Surrogate-model predictions

[ML-DFT (r2SCAN)] Lu2FeSn2 [#12]: formation energy from the elements = -0.5 eV/atom